Machine-learning estimates, not calculations

## Au (100) [Fm3̄m] deposited on Hf₅Al₃N (101̄0) [P6₃/mcm]
surrogate r2SCAN+rVV10 results
work of separation W_sep: 3.7 J m⁻²